Approximate values: calculated results with some random noise added.

If you need the E(dopant in In0.5Al0.5As) − E(dopant in In0.5Ga0.5As) for the In0.5Al0.5As/In0.5Ga0.5As(001) heterojunction with an interfacial O_As defect (1.44 x 10^14 cm^-2), approximate r²SCAN gives about -1.0 eV.
Approximate r²SCAN | lead occupying Ge or Si lattice sites at the interface of Si0.75Ge0.25 on (110)-oriented silicon (0.6 x 10^14 cm^-2) (remark: the alloy is an ordered stand-in) | energy change on moving the impurity from bulk silicon to the interface | about 0.0 eV
The table lists the approximate r²SCAN lowest energy found relative to the nearest-neighbour configuration for defects 4.5 Å apart in charge state +1 for Ge incorporated on the Ga sublattice neighboring Sc incorporated on the Ga sublattice in GaN as -0.10 eV.
System: migration of the Cu interstitial in GaN (charge state +1); functional: approximate HSE06; 2D migration barrier in the (0 0 1) plane: about 0.73 eV.
Approximate HSE06 | Ge incorporated on the In sublattice neighboring Hf incorporated on the In sublattice in bixbyite In2O3 | binding energy (> 0 is attractive) for neutral defects | 0.0 eV
Modelling Al incorporated on the Zr sublattice neighboring Y incorporated on the Hf sublattice in HfZrO4 (Pc, atomically ordered alloy) with approximate HSE06, one finds that the metastable transition level ε(-/2-) measured down from the CBM is 4.11 eV.
If you need the migration barrier for 3D percolation for Cl migration by the interstitial mechanism in Sc2O3 (Ia-3, bixbyite, charge +1), approximate HSE06 gives about 2.74 eV.
Method: approximate HSE06; property: metastable transition level ε(2+/+) measured down from the CBM; structure: S incorporated on the O sublattice neighboring S incorporated on the O sublattice in ZnO; value: about 2.1 eV.
Within the approximate HSE06 approximation, the binding energy (> 0 is attractive) for (Y_Al–Zr_Al)[0] formed from Y_Al[0] + Zr_Al[0] for Y incorporated on the Al sublattice neighboring Zr incorporated on the Al sublattice in AlN takes the value 0.57 eV.
In the approximate HSE06 description of the junction between the In0.5Al0.5As layer and the underlying (001)-oriented InP, the electron barrier from InP into In0.5Al0.5As is 0.40 eV.
This section concerns Mg incorporated on the Si sublattice neighboring Ti incorporated on the Si sublattice in 4H-SiC (P63mc), whose binding energy (> 0 is attractive) for neutral defects in approximate HSE06 is about 0.1 eV.
For Na(110) on HfSi2(101) (C49 structure) (remark: this method failed its lab check), approximate r2SCAN+rVV10 gives the work of separation W_sep as about 1.68 J/m2.
Property: migration barrier for 3D percolation; system: In migration by the vacancy mechanism in GaP (F-43m, zinc-blende, on Ga's site, paired with a vacancy of Ga, charge -3) (remark: The r2SCAN search in 216 sites also met a path whose top is at only about 2.1 eV); approximate r²SCAN value: 2.47 eV.
